Estimates, from a fitted model

Each compound, then its ML-estimated thermal expansion coefficient [ppm/°C]
Ba₁₈P₃N₁₇: 17.1
RbSnAg3I6: 31.3